Estimates from a network trained on simulations for materials that may not exist (not first-principles results)

Compound, Method, Remark, Work of separation [J/m²]
SrMg2Bi2(0001) (P-3m1)/TiAlN2(001) (P4/mmm) [rock salt (100)] junction, ML-r2SCAN+rVV10, this method failed a lab check, 1.22